Task: estimate the ML-r2SCAN+rVV10 result for the Cs11KSc3Bi7AsPt(100) surface [#2].
Answer: ionization potential 2.15 eV

Task: estimate the ML-r²SCAN result for NbVSn4 [#140].
Answer: intrinsic resistivity at 300 K 77 μΩ cm

Task: estimate the ML-r²SCAN result for Sr8As5H [#82] (calculated at 300 K).
Answer: κL (isotopically pure) 1.24 W/(m K)

Task: estimate the ML-r²SCAN result for a dilute Sb dopant in W [#223].
Answer: solution energy relative to the elemental solute 1.92 eV

Q: What does ML-r2SCAN+rVV10 give for 2L-TiOS4 (remark: this method failed a lab check)?
A: The work of separation is 0.278 J/m2.

Q: What does an ML model of a dielectric-dependent hybrid + spin-orbit coupling give for the interface of LaScO3 with BiAlO3, pseudomorphic on LaGaO3(001) (remark: this method failed a lab check)?
A: The Ev(first layer) - Ev(second layer) is -0.59 eV.

Q: What does ML-r2SCAN+U give for BaTe3O10 [#5]?
A: The static relative permittivity is 12.4.

Task: estimate the ML-r²SCAN result for the SrNiBi(010) surface [#62].
Answer: workfunction 3.30 eV

Task: estimate the ML-r2SCAN+rVV10 result for 2L-MnPt2F12 (remark: this method failed a lab check).
Answer: work of separation 0.291 J/m2

Q: What does ML-r²SCAN give for LiGeAsTe [#29] (temperature: 300)?
A: The isotope-pure κph at T = 300 K, averaged over directions (BTE, r2SCAN) is 4.0 W/(m K).

Task: estimate the ML-r2SCAN+rVV10 with HSE06 band edges result for HfSe2 monolayer in contact with Ta2Se (remark: this method failed a lab check).
Answer: barrier height ΦBn 0.18 eV

Task: estimate the ML-r2SCAN with HSE06 band edges result for the CoAl/F-terminated diamond(001) interface (remark: this method failed a lab check).
Answer: barrier height ΦBn 1.32 eV

Task: estimate the ML-r2SCAN+rVV10 result for CsCeAuTe3 [#63].
Answer: effective mass of electrons 28 mₑ

Q: What does ML-r²SCAN give for the CaHf2P3(0001) surface [#164]?
A: The workfunction is 2.08 eV.

Q: What does ML-r²SCAN give for glassy SiSrYOxNy (Si:Sr:Y = 55:27:18, O:N = 65:35) (remark: a learned potential made the glass)?
A: The estimated bandgap energy with band tails included is 3.29 eV.

Task: estimate the ML-r²SCAN result for Zr2Ru5InSi2 [P4/mbm].
Answer: plasma frequency 2.41 eV

Task: estimate the ML-r²SCAN result for Ba5PuIn4I3O24 [#156] (remark: without LO-TO splitting).
Answer: highest Γ-point phonon frequency 785 1/cm

Q: What does ML-r²SCAN give for a dilute Ir dopant in Zr [#191]?
A: The solution energy relative to the elemental solute is -0.76 eV.

Q: What does ML-r2SCAN+rVV10 with HSE06 band edges give for the cubic BN(110)/SnO2(100) interface?
A: The Ev(film) - Ev(substrate) is 1.59 eV.

Q: What does ML-r2SCAN+rVV10 give for a dilute Ni solute in Bi [R-3m]?
A: The solution energy relative to the elemental solute is 1.80 eV.

Task: estimate the ML-r²SCAN result for lacunar spinel GaTa4Se8.
Answer: enthalpy of formation -0.89 eV/atom

Q: What does ML-r2SCAN with HSE06 band edges give for interstitial fluorine in Zn2MoO4 [#15] (Δμ at the growth limit of lowest defect ΔHf) (remark: further charges may be stable)?
A: The ΔHf (EF = E_VBM + Eg/2) is 0.84 eV.

Task: estimate the ML-r²SCAN result for the Ta2Zn2FeCo6Ni2(101) surface [#74].
Answer: workfunction 4.49 eV

Task: estimate the ML-r²SCAN result for CrCo2Pt [#123].
Answer: direction-averaged coefficient of linear thermal expansion (CLTE) at 300 K 11.5 ×10⁻⁶ K⁻¹